Machine-learning estimates for materials that may not exist (not simulated directly)

Task: estimate the ML-r2SCANh result for Ca8ScTm15O32 (C2/c).
Answer: energy of formation -3.7 eV per atom

Q: What does ML-r2SCAN+rVV10 give for TaCl4H (I-4)?
A: The predicted band gap is 3.1 eV.

Q: What does ML-r2SCAN give for TeAg6Ga2 (P4/mmm)?
A: The shear modulus is 18 GPa.

Q: What does ML-r2SCAN+rVV10 give for SmGaSb2 (P21/m)?
A: The plasma frequency is 3.0 eV.

Q: What does ML-PBEsol give for the Ca3Ge (110) surface (P42/n)?
A: The surface energy is 0.6 J/m².

Task: estimate the ML-r2SCAN+rVV10 result for KI(100) (Fm-3m) grown on SrZn2P2(0001) (P-3m1) (remark: this method failed a lab check).
Answer: work of separation 0.4 J/m²

Q: What does ML-r2SCAN give for the BaSc6TcSi8O28 (1-10) surface (P1)?
A: The surface energy is 1.1 J/m².

Q: What does ML-r2SCAN give for Pt4Zn3Ga (I4/mmm)?
A: The energy of formation is -0.6 eV per atom.

Q: What does ML-r2SCAN+rVV10 give for amorphous Si84B12H4 (at.%, 2.435 g/cc) (remark: a learned potential made the glass)?
A: The formation energy is 0.3 eV/atom.

Q: What does ML-r2SCAN+D3 give for amorphous Ge12Sb22Se66 (remark: a learned potential made the glass)?
A: The formation energy is -0.2 eV/atom.

Q: What does ML-r2SCAN give for Ca5AgSb3 (P63/mcm) (remark: without LO-TO splitting)?
A: The top optical phonon is 225 cm⁻¹.

Task: estimate the ML-HSE06+SOC result for the InxAl1−xAs (x = 0.375)/Ge interface (substrate: GaSb(001)) (remark: this method failed a lab check).
Answer: electron barrier from the first layer into the second -0.6 eV

Task: estimate the ML-r2SCAN+rVV10 result for monolayer PdSe2 on Cu(111).
Answer: unrelaxed work of separation 1.9 J/m²

Q: What does ML-r2SCAN with HSE06 band edges give for a ScZn/α-Ga2O3(0001) Schottky contact (remark: this method failed a lab check)?
A: The electron barrier is -0.1 eV.

Q: What does ML-r2SCAN give for the Ti3ZnC (01-18) surface (R-3m)?
A: The surface energy is 2.2 J/m².

Task: estimate the ML model of the study of a defect (r2SCAN+rVV10, against HSE06's band edges) result for Br_i in In7AlSb8 (F-43m) (remark: further charges may be stable).
Answer: defect's formation energy in mid-gap, under the growth that favours it 2.3 eV